Estimated by a model fitted to DFT

Calculations on an Ag atom occupying a Hf site paired with a Ti_Hf substitution in monoclinic HfO2 with surrogate HSE06 (remark: shallow levels aren't counted) yield a transition level above valence band (+1/0) of 0.48 eV.

With estimated r2SCAN, we obtain for interstitially diffusing Se with charge 0 in Si3N4 (β-phase) a migration barrier of 0.26 eV.

Calculations on a Ca_Zr substitution paired with substitutional La on the Hf sublattice in Hf0.5Zr0.5O2 in hafnia's polar orthorhombic form, with Hf and Zr in alternate (001) planes with ML-predicted HSE06 (remark: shallow levels aren't counted) yield a ε(+1/0) above the valence band maximum of 0.7 eV.

Calculations on an interstitial N atom and the P_Sn substitutional defect on neighbouring sites in rutile SnO2 (P42/mnm) with ML-estimated HSE06 (remark: shallow levels aren't counted) yield a thermodynamic +2/+1 level above the valence band of 1.65 eV.

Calculations on the Co_i-Li_i complex in diamond cubic Si (Fd-3m) with estimated HSE06 yield a binding energy at E_F = the conduction band's bottom of 0.27 eV.

Calculations on the Se-on-S substitution and substitutional Li on the W site side by side in 2H-WS2 (P63/mmc) with estimated HSE06 yield a binding energy, neutral complex from neutral partners of 0.37 eV.

With ML-HSE06, we obtain for Nb on the B site paired with a H atom at an interstitial site in bulk hexagonal BN (remark: shallow levels aren't counted) a transition level above valence band (0/-1) of 4.29 eV.

Calculations on Re_Ga bound to a nearest-neighbour Ga vacancy in charge state -2 in GaAs (F-43m) (zinc-blende) with ML-predicted r2SCAN yield a migration enthalpy of 2.36 eV.